CeCr<sub>2</sub>B<sub>6</sub> (space group R-3c, rhombohedral)
functional: ML-r2SCAN+rVV10
modulus of rigidity: 215 GPa

La<sub>3</sub>Mn<sub>4</sub>Al<sub>13</sub>Ni<sub>4</sub> (space group C2/m, monoclinic)
functional: ML-DFT-r2SCAN
modulus of rigidity: 67 GPa

Au<sub>2</sub>Y (space group I4/mcm, tetragonal)
functional: ML-DFT-r2SCAN
modulus of rigidity: 31 GPa

ZnNiBaF<sub>6</sub> (space group Pc, monoclinic)
functional: ML-r2SCAN+U
modulus of rigidity: 29 GPa

Sn<sub>2</sub>TaC<sub>3</sub> (space group Pnma, orthorhombic)
functional: ML-DFT-r2SCAN
modulus of rigidity: 84 GPa

AuS (gold monosulfide) (space group C2/m, monoclinic)
functional: ML-r2SCAN+D4
modulus of rigidity: 13 GPa

Tl<sub>2</sub>Ag<sub>2</sub>GeS<sub>4</sub> (space group Fddd, orthorhombic)
functional: ML-DFT-r2SCAN
modulus of rigidity: 9 GPa

PdInTeO<sub>6</sub> (space group P4<sub>2</sub>nm, tetragonal)
functional: ML-DFT-r2SCAN
modulus of rigidity: 62 GPa

AlHTe (space group P2<sub>1</sub>, monoclinic)
functional: ML-r2SCAN+rVV10
modulus of rigidity: 14 GPa

VMnAl<sub>2</sub> (space group Cmcm, orthorhombic)
functional: ML-DFT-r2SCAN
modulus of rigidity: 71 GPa

Fe4WAlSi4 (space group R3m)
functional: ML-DFT-PBEsol
modulus of rigidity: 128 GPa

quadruple perovskite SrCu<sub>3</sub>Sn<sub>4</sub>O<sub>12</sub>
functional: ML-r2SCAN+U
modulus of rigidity: 100 GPa

WPt3 (space group Pm-3m)
functional: ML-DFT-r2SCAN
modulus of rigidity: 102 GPa

MgAlRuRh (space group F-43m, cubic)
functional: ML-DFT-r2SCAN
modulus of rigidity: 90 GPa

Y<sub>2</sub>W<sub>3</sub>O<sub>12</sub> (yttrium tungstate) (space group Pbcn, orthorhombic)
functional: ML-DFT-r2SCAN
modulus of rigidity: 16 GPa

SbS<sub>8</sub>Cl<sub>3</sub> (space group P-1, triclinic)
functional: ML-r2SCAN+rVV10
modulus of rigidity: 6 GPa

Mg<sub>2</sub>MnAl<sub>3</sub>S<sub>8</sub> (space group R-3m, rhombohedral)
functional: ML-DFT-r2SCAN
modulus of rigidity: 28 GPa

Zr12Zn6In (space group Im-3)
functional: ML-DFT-r2SCAN
modulus of rigidity: 46 GPa

Ag<sub>2</sub>SiTeS<sub>2</sub> (space group Imm2, orthorhombic)
functional: ML-DFT-r2SCAN
modulus of rigidity: 14 GPa

LaDyO<sub>2</sub>Br<sub>2</sub> (space group Pmma, orthorhombic)
functional: ML-r2SCAN+rVV10
modulus of rigidity: 26 GPa

La<sub>2</sub>MgRh<sub>2</sub>Pb<sub>3</sub> (space group Cm, monoclinic)
functional: ML-DFT-r2SCAN
modulus of rigidity: 27 GPa

K<sub>2</sub>BaGe<sub>4</sub>B<sub>14</sub>N<sub>14</sub> (space group Cc, monoclinic)
functional: ML-DFT-r2SCAN
modulus of rigidity: 42 GPa

LaCo<sub>3</sub>O<sub>6</sub> (space group Pnma, orthorhombic)
functional: ML-DFT-r2SCAN
modulus of rigidity: 96 GPa

HfMo<sub>2</sub>Al<sub>4</sub> (space group I4/mmm, tetragonal)
functional: ML-DFT-r2SCAN
modulus of rigidity: 101 GPa